Estimates from a network trained on simulations for known or invented materials

When InAcS3 (P21/m) is calculated with ML-optB86b-vdW, the predicted least direct gap is 1.60 eV. We ran ML-hybrid DFT (HSE06) on AgV2F11 (I4/mcm) and found that its predicted least direct gap is 2.96 eV. When CuMg2InS4 (I-42m) is calculated with ML-HSE06+D3, the predicted least direct gap is 2.51 eV. When C15H14F2OTe (P-1) is calculated with ML-r2SCAN+rVV10, the predicted least direct gap is 2.86 eV. When SrCaTeSe (R3m) is calculated with ML-hybrid DFT (HSE06), the predicted least direct gap is 3.28 eV. When Ga3Fe10W2O24 (C2/m) is calculated with ML-hybrid DFT (HSE06), the predicted least direct gap is 1.06 eV. When Tl2HfF6 (C2/m) is calculated with ML-DFT (r2SCAN), the predicted least direct gap is 5.07 eV. We ran ML-r2SCAN+rVV10 on C6Na13FO5 (P21) and found that its predicted least direct gap is 1.46 eV. When LiCa2MnAgSn2Te6 (P21/c) is calculated with ML-r2SCAN+rVV10, the predicted least direct gap is 1.05 eV. We ran ML-r2SCAN+rVV10 on Li4MgN2 (I212121) and found that its predicted least direct gap is 2.37 eV. We ran ML-hybrid DFT (HSE06) on Tl2AgYBr6 (P21212) and found that its predicted least direct gap is 4.24 eV. When RbThB3WS8 (P21) is calculated with ML-r2SCAN+rVV10, the predicted least direct gap is 2.34 eV. When KMn3Cr9O32 (P21/m) is calculated with ML-hybrid DFT (HSE06), the predicted least direct gap is 2.27 eV. We ran ML-DFT (r2SCAN) on Ag32IrO16N15S8 (P1) and found that its predicted least direct gap is 0.82 eV. When Dy2MnCr4HgSe11 (F-43m) is calculated with ML-DFT (r2SCAN) (remark: 4f levels left out), the predicted least direct gap is 0.64 eV. We ran ML-hybrid DFT (HSE06) on La6Sc4H20S5 (R-3m) and found that its predicted least direct gap is 2.22 eV. We ran ML-hybrid DFT (HSE06) on HfTa(VO4)3 (R3c) and found that its predicted least direct gap is 4.12 eV. When GeAgF4 (I4/mcm) is calculated with ML-hybrid DFT (HSE06), the predicted least direct gap is 3.11 eV. When SrTmF5 (C2/c) is calculated with ML-DFT (r2SCAN) (remark: 4f levels left out), the predicted least direct gap is 8.08 eV. When Zn2ZrRuN4 (P21/c) is calculated with ML-DFT (r2SCAN), the predicted least direct gap is 0.54 eV. We ran ML-r2SCAN+rVV10 on Tl2GeIBrO2 (I4mm) and found that its predicted least direct gap is 1.50 eV. When Na3Sc3RhO8 (R-3m) is calculated with ML-hybrid DFT (HSE06), the predicted least direct gap is 1.81 eV. When B7H10Re2N2OSe (P-1) is calculated with ML-r2SCAN+rVV10, the predicted least direct gap is 1.72 eV. When C6H12Cl4Cd2N4 (I-4m2) is calculated with ML-hybrid DFT (HSE06), the predicted least direct gap is 5.27 eV. When rhombohedral V2(SO4)3 is calculated with ML-hybrid DFT (HSE06), the predicted least direct gap is 3.14 eV. When Gd3GaO6 (Cmc21) is calculated with ML-r2SCAN+U, the predicted least direct gap is 4.29 eV. We ran ML-DFT (r2SCAN) on Na3AlS3 (P21/c) and found that its predicted least direct gap is 3.91 eV. We ran ML-r2SCAN+U on Zn3Al2Te6 (R3) and found that its predicted least direct gap is 2.11 eV. When Rb2Na3H15Se5S5 (P1) is calculated with ML-r2SCAN+rVV10, the predicted least direct gap is 3.22 eV. We ran ML-hybrid DFT (HSE06) on LiPO3 (P21/c) and found that its predicted least direct gap is 7.85 eV. We ran ML-DFT (r2SCAN) on Ca12Hf3TiO20 (Cc) and found that its predicted least direct gap is 3.81 eV. When Cs7DyCd3P2Se10S (P-1) is calculated with ML-hybrid DFT (HSE06) (remark: 4f levels left out), the predicted least direct gap is 2.75 eV.